Approximate values from a learned model

- LuAu2ScS4 (Pmc21): ML-r²SCANh (remark: without LO-TO splitting) highest Γ-point phonon frequency 396 cm-1